Estimates from a network trained on simulations for real and hypothetical materials

Task: estimate the ML-r2SCAN+rVV10 result for ML GaTe supported on Sn (101).
Answer: work of adhesion W_adh for rigid separation 0.3 J m⁻²